Machine-learning estimates, not calculations

Cmcm YSi(001) on Cmcm SrSn(111) by surrogate r2SCAN+rVV10 => separation work 1.07 J/m^2
monoclinic tantalum diantimonide (001) grown on hexagonal aluminum nitride (11-20) by surrogate r2SCAN+rVV10 (remark: this method failed a lab check: work of separation) => separation work 1.86 J/m^2
hexagonal titanium(10-11) grown on cubic sodium bromide (100) by surrogate r2SCAN+rVV10 (remark: this method failed a lab check: work of separation) => separation work 0.55 J/m^2
cubic barium zirconate (100) grown on cubic cesium bromide (110) by surrogate r2SCAN+rVV10 => separation work 0.64 J/m^2
monoclinic neodymium disulfide (100) grown on monoclinic zirconium triselenide (001) by surrogate r2SCAN+rVV10 => separation work 0.45 J/m^2
orthorhombic Cu2SnTe3(010) grown on hexagonal beryllium(0001) by surrogate r2SCAN+rVV10 => separation work 0.94 J/m^2
Pnma Ni3B(010) on Pnma PdGe(101) by surrogate r2SCAN+rVV10 => separation work 3.88 J/m^2
cubic V3Sn(100) grown on orthorhombic CaAg(010) by surrogate r2SCAN+rVV10 => separation work 1.94 J/m^2
trigonal dititanium oxide (0001) grown on trigonal magnesium bromide (0001) by surrogate r2SCAN+rVV10 (remark: this method failed a lab check: work of separation) => separation work 0.38 J/m^2
R-3c Ti2O3(01-12) on Cmc21 Si2N2O(100) by surrogate r2SCAN+rVV10 (remark: this method failed a lab check: work of separation) => separation work 3.14 J/m^2
rhombohedral Ba3Nb2O8(0001) grown on hexagonal sodium arsenide (0001) by surrogate r2SCAN+rVV10 => separation work 0.91 J/m^2
cubic PrCd(100) grown on cubic palladium diarsenide (100) by surrogate r2SCAN+rVV10 => separation work 2.83 J/m^2
Al3Sc(111) on titanium dioxide (110) (rutile structure) by surrogate r2SCAN+rVV10 (remark: this method failed a lab check: a work of adhesion's change between two substrates) => ideal work of separation (W_sep) 1.83 J/m^2
I4/mcm TiSb2(101) on P-62m Pt2Ge(10-10) by surrogate r2SCAN+rVV10 => separation work 2.48 J/m^2
titanium disilicide (111) (Fddd) grown on tetragonal PdHg(101) by surrogate r2SCAN+rVV10 => separation work 2.09 J/m^2
AgMg(110) on molybdenum diboride (01−12) (rhombohedral molybdenum diboride type) by surrogate r2SCAN+rVV10 (remark: this method has passed no lab check, and failed one on pairs that react) => ideal work of separation (W_sep) 2.51 J/m^2
scandium(0001) on palladium silicide (10−11) (Fe2P type) by surrogate r2SCAN+rVV10 (remark: this method has passed no lab check, and failed one on pairs that react) => ideal work of separation (W_sep) 3.68 J/m^2
R-3c InBO3(10-14) on Fm-3m PbTe(111) by surrogate r2SCAN+rVV10 => separation work 0.46 J/m^2
cubic platinum(110) grown on rhombohedral BiAlO3(11-20) by surrogate r2SCAN+rVV10 (remark: this method failed a lab check: work of separation) => separation work 1.94 J/m^2
Pt3Sn(111) on strontium fluoride (111) (fluorite type) by surrogate r2SCAN+rVV10 (remark: this method failed a lab check: a work of adhesion's change between two substrates) => ideal work of separation (W_sep) 0.46 J/m^2
hexagonal AlTi4N3(0001) grown on cubic BaNbO3(111) by surrogate r2SCAN+rVV10 => separation work 2.89 J/m^2
rhombohedral RbNdSe2(0001) grown on hexagonal molybdenum diselenide (0001) by surrogate r2SCAN+rVV10 => separation work 0.29 J/m^2
Cmcm YSi(001) on Fddd Sc2S3(001) by surrogate r2SCAN+rVV10 (remark: this method failed a lab check: work of separation) => separation work 1.5 J/m^2
cubic TmTl(100) grown on trigonal ditantalum nitride (0001) by surrogate r2SCAN+rVV10 => separation work 3.74 J/m^2